Estimates, from a fitted model

# ML-estimated highest optical phonon frequency [cm^-1]; ML-estimated Debye temperature [K]; ML-estimated melting temperature T_m [kelvin]; ML-estimated formation enthalpy [eV/atom]
AgVSc2Se7S, 370 220 1145 -1.0
Nb2Ba2O7 (Cmc2_1), 860 370 1718 -3.2
Cu2Cs15I3Cl2O19, 800 160 861 -1.4
K3Ba2Tm3Ni2O10, 680 340 1847 -2.7
Cr2Er3As5O20, 940 420 1613 -2.3
KAg2I3, 150 100 634 -0.76
Ti2Pr2S2O13, 1200 430 1476 -2.8
La2Zr0.9Ce1.1O7, 680 420 2468 -3.8
NiLa2BaO5, 730 330 2165 -3.0
NaAg3Pt2O6, 620 240 1121 -0.61
ScEu2O4F, 620 390 2210 -3.7
GdGa3B4Se12, 780 220 1079 -0.69
CaNaAs, 220 330 1462 -1.0
FeNaC2, 1400 410 1278 0.13
TbNaCs2F6, 460 250 1202 -3.6
K4ZnCoCl8, 310 210 730 -1.8